According to ML-r2SCAN, Ir₃O₂₀Sn₇ [Cmmm] has a formation energy of -1.55 eV/atom.

According to ML-r2SCAN, a neutral Se vacancy defect in MnScSe₃ [C2/m] (Se-rich conditions) has a formation energy of 1.26 eV.

At the ML-r²SCAN+rVV10 with HSE06 band edges level, a film of ζ-Fe2N-type ditungsten carbide (101) on trigonal barium antimonate (11-20) (remark: this method failed a lab check) shows an electron barrier of 0.75 eV.

At the ML-r2SCAN level, Bi₄O₁₁V₂ [P-1] (remark: without LO-TO splitting) shows a highest zone-center phonon frequency of 919 cm-1.

According to ML-r²SCAN+rVV10 with HSE06 band edges, hexagonal InGaO₃ (11-20) covered by cubic lithium chloride (100) has a valence offset (film less substrate) of -0.29 eV.

At the ML-r²SCAN+rVV10 with HSE06 band edges level, a film of tetragonal niobium arsenide (001) on cubic RbHgF₃ (100) (remark: this method failed a lab check) shows an electron barrier of -0.31 eV.

At the ML-r²SCAN with HSE06 band edges level, a Li atom occupying a Cd lattice site in As₁₂Cd₂Ga₁₂O₃Zn [R-3m] (optimal growth conditions for forming the defect) (remark: further charges may be stable) shows a formation energy with Fermi level in mid gap of 0.42 eV.

At the ML-DD-RSH-CAM level, a S vacancy defect in S₃SeW₂ [Pm] (remark: further charges may be stable) shows a transition level above valence band (0/-1) of 1.05 eV.

According to ML-r2SCAN, ZrBi on a gallium arsenide (110) substrate has an interface energy of 0.18 J/m².

According to ML-r2SCAN, Ac₅N₉Si₃ [Cmce] has a mean electron effective mass of 1.08 m_e.

According to ML-r2SCAN, the Co₃Bi/a-HfO₂ interface (remark: a learned potential made the glass) has a unrelaxed work of separation of 0.20 J/m².

According to ML-r²SCAN+U, CrF₃ [P6₃22] (remark: without LO-TO splitting) has a highest zone-center phonon frequency of 644 cm-1.